Approximate values from a learned model for known or invented materials (not calculations):

crystal	space group	case	functional	remark	result
Hf15TcC16	P4mm	-	ML-r²SCAN	-	estimated band-gap energy 0.00 eV
amorphous Sb22As8Se70	-	-	ML-r²SCAN+D3	a learned potential made the glass	energy of formation per atom -0.06 eV atom⁻¹
C7H4CuNS2	I-4	-	ML-r²SCAN+rVV10	-	E_form 0.09 eV atom⁻¹
TiPtGe	F-43m	phosphorus on the germanium site	ML-HSE	further charges may be stable	transition level ε(0/1+) measured from the VBM 1.56 eV